Estimated by a model fitted to DFT

- P63/mmc Zr(0001) on Fd-3m HfMo2(100): ML-predicted r2SCAN+rVV10 work of separation W_sep 4.4 J/m²